# Neural-network predictions (not first-principles results)

- K3NbO2S2 [P21/c]: ML-r2SCAN shear modulus 10.9 GPa